Calculated results with some random noise added

{"compound": "InP", "space_group": "F-43m", "system": "diffusing Cl interstitials [+1], zinc-blende", "method": "approximate HSE06", "energy barrier for diffusion (excluding formation) (in all three dimensions) [eV]": 1.02}
{"compound": "HfZrO4", "space_group": "Pc", "system": "C_O-Ti_Hf pair, an ordered alloy", "method": "approximate HSE06", "remark": "the host may rearrange around C_O–Ti_Hf(+4); the host may rearrange around C_O(+4)", "association energy for C_O(+4) + Ti_Hf(0) → C_O–Ti_Hf(+4) [eV]": 0.97}
{"compound": "m-HfO2", "system": "one W atom in place of a host Hf atom and the Ba-on-Hf substitution on neighbouring sites", "method": "approximate HSE06", "remark": "the host may rearrange around Ba_Hf–W_Hf(+2); the host may rearrange around Ba_Hf(0)", "energy lowering upon pairing, Ba_Hf(0) + W_Hf(+2) → Ba_Hf–W_Hf(+2) [eV]": 0.08}
{"compound": "rutile SnO2", "space_group": "P42/mnm", "system": "Zn replacing a Sn atom paired with a H atom at an interstitial site", "method": "approximate HSE06", "defect-pair binding energy for Zn_Sn(-2) + H_i(+1) → Zn_Sn–H_i(-1) [eV]": 1.02}
{"compound": "BN", "system": "Ge in interstitial configuration in the +2 charge state, hexagonal", "method": "approximate r2SCAN", "migration barrier (within the (0 0 1) plane) [eV]": 0.45}
{"compound": "wurtzite GaN", "space_group": "P63mc", "system": "B_Ga substitution paired with Li replacing a Ga atom", "method": "approximate HSE06", "energy lowering upon pairing, B_Ga(0) + Li_Ga(-2) → B_Ga–Li_Ga(-2) [eV]": -0.23}
{"compound": "zinc-blende GaP", "system": "Zn on Ga's site next to Zn on Ga's site", "method": "approximate HSE06", "energy gain upon Zn_Ga(-1) + Zn_Ga(-1) + 2 h⁺ → Zn_Ga–Zn_Ga(0) [eV]": 0.47}
{"compound": "BAs", "space_group": "F-43m", "system": "interstitial N diffusion, zinc-blende, charge +1", "method": "approximate r2SCAN", "energy barrier for diffusion (excluding formation) (in all three dimensions) [eV]": 1.22}
{"compound": "θ-Al2O3", "system": "vacancy of Al next to a vacancy of O", "method": "approximate HSE06", "binding energy in the neutral charge state [eV]": 6.74}
{"compound": "MgO", "space_group": "Fm-3m", "system": "Sb interstitial in the +5 charge state, rock-salt", "method": "approximate r2SCAN", "remark": "1 of the search's elastic bands or relaxations gave no result, which could hide a lower path; In r2SCAN another form that isn't compact lies up to 0.5 eV below the one that the barrier counts from", "migration energy (in all three dimensions) [eV]": 3.24}
{"compound": "crystalline InGaZnO4, with Ga and Zn ordered in rows", "system": "interstitial H next to interstitial H", "method": "approximate HSE06", "fixed-charge binding energy (q = +2) [eV]": -0.32}
{"compound": "germanium", "system": "interstitial O beside a S atom occupying a Ge site", "method": "approximate HSE06", "remark": "at or just beyond a band edge in HSE06", "transition level above valence band (0/-1) [eV]": 0.61}
{"compound": "HfSiO4", "space_group": "I41/amd", "system": "interstitial Ti atoms in the +4 charge state, zircon-type", "method": "approximate HSE06", "remark": "r2SCAN's barrier changed by +0.55 eV from the smaller supercell to the larger, so it may not be converged in the cell's size", "migration barrier (along [0 0 1]) [eV]": 1.17}
{"compound": "argutite (GeO2)", "system": "Ga atom occupying a Ge site next to Sb substituting for Ge", "method": "approximate HSE06", "neutral-state association energy [eV]": 3.59}
{"compound": "4H-SiC", "space_group": "P63mc", "system": "C_Si-H_i complex", "method": "approximate HSE06", "location of ε(0/-1) above the valence band edge [eV]": 2.12}
{"compound": "monoclinic Ga2O3", "system": "nearest-neighbour configuration of Al on the Ga sublattice and a vacancy on the O sublattice", "method": "approximate HSE06", "remark": "Al_Ga–v_O(+2) has rearranged away from the named sites", "energy of the +2/0 transition above the valence band top [eV]": 3.25}
{"compound": "Co", "space_group": "P63/mmc", "system": "N migration by the interstitial mechanism, hcp", "method": "approximate r2SCAN", "diffusion barrier (within the (0 0 1) plane) [eV]": 0.93}
{"compound": "baddeleyite (ZrO2)", "system": "In substituting for Zr", "method": "approximate HSE06", "remark": "the host may rearrange around In_Zr(+1)", "E(+1/0) − E_VBM [eV]": 0.13}
{"compound": "zinc-blende AlAs", "system": "0 state of W interstitial", "method": "approximate r2SCAN", "remark": "At the highest saddle the closed shell isn't the lowest electronic state; If the spin changes on the way, to 2 unpaired electrons, the barrier in r2SCAN could be as low as 2.65 eV", "long-range migration barrier (in all three dimensions) [eV]": 2.97}
{"compound": "beta-Si3N4", "system": "nearest-neighbour pair of the Ge_Si substitutional defect and Mg substituting for Si", "method": "approximate HSE06", "remark": "Ge_Si–Mg_Si(-4) has rearranged away from the named sites; some electrons of Ge_Si–Mg_Si(-4) may be the host's own; Ge_Si–Mg_Si(-4) may not be converged", "binding energy with the Fermi level at the conduction band's bottom [eV]": -1.21}
{"compound": "2H-WSe2", "space_group": "P63/mmc", "system": "N_Se-Nb_W pair", "method": "approximate HSE06", "stabilization energy of the pair in N_Se(-1) + Nb_W(-1) → N_Se–Nb_W(-2) [eV]": 0.02}
{"compound": "TaN", "space_group": "P-6m2", "system": "interstitial O atom, WC-type", "method": "approximate r2SCAN", "remark": "In r2SCAN a form with the displaced host atom further from the guest, or the host further rearranged, lies up to 2.0 eV below the lowest compact form", "migration barrier (along [0 0 1]) [eV]": 4.63}
{"compound": "C-type Sc2O3", "system": "N_O-H_i pair", "method": "approximate HSE06", "remark": "N_O–H_i(+5) may not be converged", "(+5/+3) level measured from the valence band maximum [eV]": 1.69}
{"compound": "zinc-blende CdTe", "system": "P at a site normally held by Te next to a single Cd vacancy", "method": "approximate HSE06", "remark": "the host may rearrange around P_Te–v_Cd(+1); the host may rearrange around P_Te–v_Cd(-1); P_Te–v_Cd can rearrange into a lower defect", "thermodynamic charge transition level (+1/-1) from the valence band [eV]": 0.17}